# A fitted model's guesses for known or invented materials

Fe<sub>3</sub>Y<sub>5</sub>O<sub>12</sub> (P1, #1) by ML-DFT-r2SCAN → reflectivity below the band gap 0.13
Rb2NaVO4 (P21/m) by ML-DFT-HSE06 → reflectivity below the band gap 0.058